Estimates from a network trained on simulations for possibly hypothetical materials.

According to ML-HSE06 with spin–orbit coupling, the interface of Zn₀.₆₈₇₅Mg₀.₃₁₂₅O with Ga₀.₆₂₅In₀.₃₇₅N, coherently strained to (0001)-oriented ZnO (remark: this method failed a lab check) has a conduction band offset (second layer relative to the first layer) of -1.0 eV.
According to ML-HSE06 with spin–orbit coupling, the interface of Cd₀.₅₆₂₅Zn₀.₄₃₇₅S with Mg₀.₂₅Zn₀.₇₅Se, coherently strained to (001)-oriented InP (remark: this method failed a lab check) has a conduction band offset (second layer relative to the first layer) of 0.4 eV.
According to ML-HSE06 with spin–orbit coupling, the interface of AlSb₀.₁₈₇₅As₀.₈₁₂₅ with Ga₀.₃₁₂₅In₀.₆₈₇₅P, coherently strained to (001)-oriented InP (remark: this method failed a lab check) has a conduction band offset (second layer relative to the first layer) of -0.3 eV.
According to ML-HSE06 with spin–orbit coupling, In0.3125Ga0.6875Sb/In0.625Al0.375Sb on In0.25Al0.75Sb(001) (remark: this method failed a lab check) has a conduction band offset (second layer relative to the first layer) of 0.5 eV.
According to ML-HSE06 with spin–orbit coupling, the interface of ZnS₀.₀₆₂₅Se₀.₈₁₂₅Te₀.₁₂₅ with Zn₀.₇₅Mg₀.₂₅S₀.₅₆₂₅Se₀.₄₃₇₅, coherently strained to (110)-oriented ZnS₀.₀₆₂₅Se₀.₈₁₂₅Te₀.₁₂₅ (remark: this method failed a lab check) has a conduction band offset (second layer relative to the first layer) of 0.0 eV.
At the ML-HSE06 with spin–orbit coupling level, CdS/GaP0.25Sb0.75 on GaAs(001) (remark: this method failed a lab check) shows a conduction band offset (second layer relative to the first layer) of 0.7 eV.
According to ML-HSE06 with spin–orbit coupling, the interface of Ga₀.₆₂₅Al₀.₃₇₅P with InP, coherently strained to (001)-oriented Al₀.₆₂₅Ga₀.₃₇₅P (remark: this method failed a lab check) has a conduction band offset (second layer relative to the first layer) of -0.3 eV.
At the ML-HSE06 with spin–orbit coupling level, the interface of Ge₀.₂₅Si₀.₇₅ with Si₀.₇₁₈₇₅Ge₀.₂₅Sn₀.₀₃₁₂₅, coherently strained to (001)-oriented Ge (remark: this method failed a lab check) shows a conduction band offset (second layer relative to the first layer) of 0.1 eV.
At the ML-HSE06 with spin–orbit coupling level, Zn0.875Cd0.0625Mg0.0625Se/In0.25Al0.5Ga0.25As0.0625P0.9375 on GaAs(001) (remark: this method failed a lab check) shows a conduction band offset (second layer relative to the first layer) of 0.1 eV.
At the ML-HSE06 with spin–orbit coupling level, the interface of Mg₀.₃₁₂₅Cd₀.₆₈₇₅S with Al₀.₆₈₇₅Ga₀.₃₁₂₅As₀.₆₈₇₅Sb₀.₃₁₂₅, coherently strained to (001)-oriented InP (remark: this method failed a lab check) shows a conduction band offset (second layer relative to the first layer) of 0.7 eV.
According to ML-HSE06 with spin–orbit coupling, In0.4375Ga0.5625P0.1875Sb0.8125/In0.75Ga0.25As0.5625Sb0.4375 on InP(001) (remark: this method failed a lab check) has a conduction band offset (second layer relative to the first layer) of -0.5 eV.
At the ML-HSE06 with spin–orbit coupling level, the interface of Ga₀.₅₆₂₅Al₀.₄₃₇₅As with Al₀.₄₃₇₅In₀.₅₆₂₅P, coherently strained to (001)-oriented InAs₀.₆₂₅P₀.₃₇₅ (remark: this method failed a lab check) shows a conduction band offset (second layer relative to the first layer) of 0.1 eV.
At the ML-HSE06 with spin–orbit coupling level, InP/In0.0625Al0.5Ga0.4375As on InP(110) (remark: this method failed a lab check) shows a conduction band offset (second layer relative to the first layer) of 0.2 eV.
At the ML-HSE06 with spin–orbit coupling level, the interface of GaN with Ga₀.₈₇₅In₀.₁₂₅P, coherently strained to (0001)-oriented Al₀.₆₂₅Ga₀.₃₇₅N (remark: this method failed a lab check) shows a conduction band offset (second layer relative to the first layer) of 0.2 eV.
According to ML-HSE06 with spin–orbit coupling, Ge/Si0.21875Ge0.6875Sn0.09375 on MgS0.9375Se0.0625(110) (remark: this method failed a lab check) has a conduction band offset (second layer relative to the first layer) of 0.0 eV.
According to ML-HSE06 with spin–orbit coupling, the interface of In₀.₁₂₅Al₀.₈₇₅As₀.₄₃₇₅P₀.₅₆₂₅ with Al₀.₃₁₂₅In₀.₆₈₇₅P, coherently strained to (001)-oriented GaAs (remark: this method failed a lab check) has a conduction band offset (second layer relative to the first layer) of 0.3 eV.
According to ML-HSE06 with spin–orbit coupling, the interface of Ga₀.₆₂₅In₀.₃₇₅As with InP₀.₃₁₂₅As₀.₆₈₇₅, coherently strained to (001)-oriented GaAs (remark: this method failed a lab check) has a conduction band offset (second layer relative to the first layer) of -0.1 eV.
At the ML-HSE06 with spin–orbit coupling level, the interface of Mg₀.₃₁₂₅Hg₀.₆₈₇₅Se with Ga₀.₃₁₂₅Al₀.₆₈₇₅Sb, coherently strained to (001)-oriented AlP₀.₀₆₂₅Sb₀.₉₃₇₅ (remark: this method failed a lab check) shows a conduction band offset (second layer relative to the first layer) of 1.5 eV.
According to ML-HSE06 with spin–orbit coupling, the interface of Al₀.₅₆₂₅In₀.₄₃₇₅As with In₀.₅Al₀.₅As₀.₇₅Sb₀.₂₅, coherently strained to (001)-oriented AlP₀.₁₈₇₅Sb₀.₈₁₂₅ (remark: this method failed a lab check) has a conduction band offset (second layer relative to the first layer) of 0.0 eV.
At the ML-HSE06 with spin–orbit coupling level, Al0.125Ga0.875Sb/Al0.3125Ga0.6875Sb on InAs(001) (remark: this method failed a lab check) shows a conduction band offset (second layer relative to the first layer) of 0.2 eV.
According to ML-HSE06 with spin–orbit coupling, Al0.1875Ga0.8125As/Al0.3125Ga0.6875P on AlAs(001) (remark: this method failed a lab check) has a conduction band offset (second layer relative to the first layer) of -0.1 eV.
At the ML-HSE06 with spin–orbit coupling level, In0.75Ga0.25P/In0.5Al0.5As0.8125P0.1875 on GaAs(001) (remark: this method failed a lab check) shows a conduction band offset (second layer relative to the first layer) of 0.3 eV.
According to ML-HSE06 with spin–orbit coupling, the interface of Ga₀.₉₃₇₅Al₀.₀₆₂₅As with In₀.₃₁₂₅Al₀.₆₈₇₅As₀.₄₃₇₅P₀.₅₆₂₅, coherently strained to (001)-oriented GaAs (remark: this method failed a lab check) has a conduction band offset (second layer relative to the first layer) of 0.1 eV.
At the ML-HSE06 with spin–orbit coupling level, In0.1875Al0.125Ga0.6875As0.375P0.625/In0.25Al0.75As on In0.8125Ga0.1875As0.3125P0.6875(001) (remark: this method failed a lab check) shows a conduction band offset (second layer relative to the first layer) of 0.3 eV.